We used a machine-learned model to estimate what the named method would give for every value below; these are not calculations or measurements. Some random noise has been added.

Note on the Mo_Si-Cu_i associate in hafnium(IV) silicate (No. 141): binding energy (positive if they attract) (between neutral defects) with ML-predicted HSE is 4.4 eV.
When a vacancy of O next to interstitial Co in HfZrO4 (Pc, an ordered alloy) is treated with ML-predicted HSE, the association energy for neutral defects (positive = bound) is 1.37 eV.
When a pair made of Pd on the Si site and Se on the C site (Pd(Si)–Se(C)) in 3C-silicon carbide (F4̄3m) is treated with ML-predicted HSE, the binding energy (positive if they attract) (between neutral defects) is about 3.08 eV.
Here the binding energy for neutral defects (positive = bound) for a defect pair of a substitutional vanadium impurity at the Cd site and Li at an interstitial site in zinc blende cadmium telluride is given by ML-predicted HSE as 0.71 eV.
In this work, the E_bind (neutral defects, > 0 is attractive) for a complex of the Zn interstitial and the F interstitial in 2H-WS2 (P6_3/mmc, No. 194) at the ML-predicted HSE level is 2.2 eV.
Question: For a Na–Br defect pair (Na_i–Br_O) in ordered Hf0.5Zr0.5O2 (Pc, monoclinic, ordered alloy structure), what is the binding energy of the complex for neutral defects (> 0 is attractive) in ML-predicted HSE? Answer: 0.1 eV.
Question: For the Br–B complex (Br$_\text{O}$–B$_\text{i}$) in beta-Ga$_2$O$_3$, what is the binding energy E$_b$ (neutral defects, positive if bound) in ML-predicted HSE? Answer: -2.06 eV.
ML-predicted HSE | a complex of platinum at the aluminum position and tantalum in an interstitial position in wurtzite AlN | pairing energy (isolated defects minus complex) for neutral pair from neutral constituents | 5.5 eV
Estimated binding energy (positive if they attract) (between neutral defects) for the Na_{Hf}–Ni_{i} complex in ferroelectric orthorhombic hafnium dioxide (ML-predicted HSE): 6.6 eV.
Modelling Ni on the Ga site paired with a missing As atom in zinc-blende GaAs (F-43m, cubic) with ML-predicted HSE, one finds that the complex binding energy for neutral pair from neutral constituents (isolated defects minus complex) is 1.09 eV.
Using ML-predicted HSE, we find that the Eb (positive = bound) for neutral pair from neutral constituents for P on Cd's site next to interstitial Zr in zinc-blende CdTe (F-43m) is 3.14 eV.
For the defect binding energy (pair and separate parts all uncharged, positive means bound) for the Sc_W substitutional defect next to an extra O atom on the monolayer in 1L-WSe2, the ML-predicted HSE value is about 1.7 eV.
The value we adopt for the ML-predicted HSE binding energy (positive if they attract) (between neutral defects) of interstitial Ag next to interstitial Ru in HfSiO4 (I41/amd) is about 0.46 eV.
Question: For Va_O–Zn_Ce in ceria (cerium dioxide) (Fm-3m), what is the E_bind (neutral defects, positive if bound) in ML-predicted HSE? Answer: 3.5 eV.
